Predictions of a model fitted to DFT for real and hypothetical materials (not simulated directly):

- TiN (001) coating on SrMoO$_{4}$ (001): ML-r²SCAN+rVV10 with HSE06 band edges electron barrier 0.44 eV
- WP$_{2}$ (010) contact to GaPO$_{4}$ (0001): ML-r²SCAN+rVV10 with HSE06 band edges (remark: this method failed a lab check) electron barrier 2.67 eV
- Cs$_{2}$Se$_{5}$Sn$_{2}$ (space group #15), (110) surface, from the bulk band edges: ML-r²SCAN+rVV10 ionization potential 4.90 eV
- CdHfN$_{2}$ (space group #57), (001) surface: ML-DFT (r2SCAN) ionization potential 4.62 eV
- SiO$_{2}$/HfO$_{2}$ (amorphous, oxide dipole layer with Nb/Nd = 75/25): ML-DFT (r2SCAN) (remark: a learned potential made the glass; this method failed a lab check; the HfO2 is largely crystalline) threshold shift -0.239 V
- Cr$_{2}$F$_{9}$KPb (space group #62), (210) surface: ML-r²SCAN+U surface energy 0.53 J/m²
- potassium tetrafluoroargentate(II) (K$_{2}$AgF$_{4}$) (space group #115), at T = 300 K: ML-DFT (r2SCAN) isotopically pure lattice thermal conductivity 1.24 W/(m K)
- Ca$_{6}$STe$_{5}$ (space group #12), (10$\bar{1}$) surface, from the bulk band edges: ML-hybrid DFT (HSE06) ionization potential 4.92 eV
- RuTa$_{3}$Zn$_{2}$ (space group #123): ML-DFT (r2SCAN) shear modulus 71 GPa
- BiClFe$_{2}$ (space group #121): ML-hybrid DFT (HSE06) predicted band gap 0.14 eV
- BaGeHgSr (space group #74): ML-DFT (r2SCAN) shear modulus 20.7 GPa
- Cr$_{3}$Ga contact on ZnO (000$\bar{1}$): ML-DFT (r2SCAN) interface energy 1.18 J/m²
- SrGa$_{4}$ (112) contact to BaB$_{2}$Se$_{6}$ (001): ML-r²SCAN+rVV10 with HSE06 band edges (remark: this method failed a lab check) electron barrier 0.95 eV
- In$_{3}$Mg$_{3}$N$_{5}$ (space group #166): ML-hybrid DFT (HSE06) predicted band gap 1.02 eV
- CuGa (space group C2/m), (31-3) surface: ML-r²SCAN+rVV10 work function 4.59 eV
- Ge/Ge$_{0.125}$Si$_{0.875}$ heterojunction (substrate: Si(001)): ML-HSE06 with spin–orbit coupling (remark: this method failed a lab check) hole barrier from the first layer into the second 0.93 eV
- ordered BaZn$_{0.25}$Cd$_{0.75}$O$_{2}$ (space group #146): ML-DFT (r2SCAN) hole mass 3.20 m_e
- MgCl$_{2}$ (0001) deposited on BaSe$_{3}$ (100): ML-r²SCAN+rVV10 with HSE06 band edges valence offset (film less substrate) -3.30 eV
- GaHfO$_{6}$Sb (space group #6): ML-DFT (r2SCAN) shear modulus 99 GPa
- ordered CdSiAs$_{0.5}$P$_{1.5}$ (space group #5), In at the Cd position: ML-hybrid DFT (HSE06) (remark: further charges may be stable) transition level above valence band (+1/0) 1.92 eV
- C$_{13}$Cl$_{5}$F$_{5}$O$_{2}$ (space group #4): ML-hybrid DFT (HSE06) predicted band gap 3.75 eV
- Ca$_{4}$MgO$_{10}$Zn$_{4}$ (space group #148): ML-DFT (r2SCAN) energy of formation -2.24 eV per atom
- CuPd(110) on V2O5(001) (shcherbinaite structure): ML-r²SCAN+rVV10 with HSE06 band edges electron barrier 0.51 eV
- Ag$_{2}$F$_{6}$Mn (space group #136): ML-hybrid DFT (HSE06) predicted band gap 2.40 eV